Calculated results with some random noise added

[approximate HSE06] polar orthorhombic HfO2, 1NN complex of Y on the Hf sublattice with Sc occupying one Hf site (remark: the host may rearrange around Sc_Hf–Y_Hf(+1); a lower state of Sc_Hf–Y_Hf(+1) may be missing; the host may rearrange around Sc_Hf–Y_Hf(0)): +1/0 level relative to the VBM = 0.84 eV
[approximate HSE06] α-Al2O3, single C atom replacing O as a nearest neighbour of one Ga atom in place of a host Al atom: pair binding energy at total charge -1 = 0.66 eV